Learned estimates of DFT results for known or invented materials:

ZrV<sub>7</sub>Co<sub>4</sub>W<sub>4</sub>O<sub>32</sub> in P-1
functional: ML-r2SCAN+U and HSE06
ionic permittivity: 15.0